Neural-network predictions for known or invented materials (not simulated directly)

Calculations on BaLi2LaGa2Cu2 in P-3m1, no. 164 with ML-r2SCAN meta-GGA yield a reflectance (450 nm) of 41 %. With ML-r2SCAN meta-GGA, we obtain for CaLaAl3O7 in Cmm2, no. 35 (at 300 K) a lattice thermal diffusivity of 0.9 mm²/s. Calculations on Hf2Fe3B5 in C2, no. 5 with ML-r2SCAN meta-GGA yield a sunlight absorbed by an opaque piece of 46 %. Calculations on FeIn2Se4 in I-42m, no. 121 with ML-r²SCAN+rVV10 yield a zero point energy of 26 meV/atom. With ML-r2SCAN meta-GGA, we obtain for Sr2NiPdN in P4/mmm, no. 123 an elastic constant (C33) of 247 GPa. Calculations on Ti4W3 in R-3m, no. 166 with ML-r2SCAN meta-GGA yield an absorption of a small sphere in water (700 to 1350 nm) of 4.6 μm²/μm³. Calculations on Ag18GeSb2Pd3Au9 in P1, no. 1 with ML-r2SCAN meta-GGA yield an interband ε2 (1.5 eV) of 22. Calculations on Na3OAt in Pm-3m, no. 221 with ML-HSE06 hybrid DFT yield a predicted least direct gap with spin-orbit coupling of 2.7 eV. Calculations on the SnSe(010) [Cmcm]/pyrochlore Ca2Nb2O7(110) heterointerface with ML-r²SCAN+rVV10 with HSE06 band edges yield a conduction offset (film less substrate) of -0.4 eV. With ML-r²SCAN+U, we obtain for Ca6Lu2Mg10Fe5O29 in P-1, no. 2 a Poisson ratio of 0.27. With ML-r2SCAN meta-GGA, we obtain for Sc4SbMg3 in Pm-3m, no. 221 a reflectance (633 nm) of 54 %. Calculations on GeO in Fm-3m, no. 225 with ML-r²SCAN+U yield a bulk over shear modulus of 1.9. Calculations on NaBaCuF6 in P312, no. 149 with ML-r²SCAN shifted to the HSE06 gap yield a Abbe number of 30. Calculations on AcSc(BH4)6 in Fm-3 with ML-r2SCAN meta-GGA yield a density of 1.9 g/cm³. With ML-r2SCAN meta-GGA, we obtain for RbNa4Te2O10 in P-1 an electron polaron binding of 230 meV. With ML-r2SCAN meta-GGA, we obtain for SnGeAsSe2S2 in Pnma, no. 62 a r2SCAN gap without the coupling of 0.6 eV.